Within ML-r²SCAN, an AuBa gate electrode on amorphous Al$_2$O$_3$ (remark: a learned potential made the glass; this method failed a lab check) is found to have an effective work function of 3.3 eV.

Within an ML model of a dielectric-dependent hybrid+SOC, the junction between Sr$_{0.5}$Ba$_{0.5}$TiO$_3$ and KNb$_{0.25}$Ta$_{0.75}$O$_3$ on a (001) KTaO$_3$ substrate (remark: this method failed a lab check) is found to have a band offset CBM(KTa$_{0.75}$Nb$_{0.25}$O$_3$) − CBM(Ba$_{0.5}$Sr$_{0.5}$TiO$_3$) of -0.1 eV.